Please note that all values here are machine-learned estimates of the indicated method's results, not actual calculations or measurements. Some random noise has been added.

Checked the ML-estimated r2SCAN bulk-to-interface transfer energy (dopant energy at the best interface site minus that in the semiconductor) for Ca5Au3 on Ge(111) with substitutional In on the Ge site at the interface (remark: an idealized interface) and got -1.0 eV.
We report the ML-estimated r2SCAN interfacial dopant segregation energy for an interstitial Ta atom at the junction of MgPd (relaxed from COD 1538006) and Si(111) (remark: an idealized interface) as -1.50 eV.
For the B-on-Si substitution at the Si(110) face beneath a layer of Pd (remark: an idealized interface), the dopant segregation energy (positive if the dopant prefers the semiconductor interior to every interface site) at the ML-estimated r2SCAN level of theory is -1.0 eV.
Our ML-estimated r2SCAN estimate of the bulk-to-interface segregation energy for an interstitial Hf atom at the buried interface of Zr5Ge3 (Mn5Si3 type)-covered Ge(110) (remark: an idealized interface) is -3.6 eV.
For the best-site segregation energy for C on the Si sublattice at the buried interface of HfGe-covered Si(001) (remark: an idealized interface), the ML-estimated r2SCAN value is -1.2 eV.
The ML-estimated r2SCAN data give the interface segregation energy (referenced to the dopant inside the semiconductor, negative if the best interface site attracts it) for an interface between amorphous ScTaO4 and SiGe(001) containing an extra B atom between lattice sites (remark: an idealized interface; a learned potential made the glass) as about -2.7 eV.
For Pt at an interstitial site at the interface that Si(001) forms with Ca (remark: an idealized interface), the ML-estimated r2SCAN interfacial dopant segregation energy is -3.5 eV.
The dopant segregation energy (positive if the dopant prefers the semiconductor interior to every interface site) obtained with ML-estimated r2SCAN for an extra Sc atom between lattice sites sitting between the La3Se4 film and the Ge(001) surface (remark: an idealized interface) is about -1.6 eV.
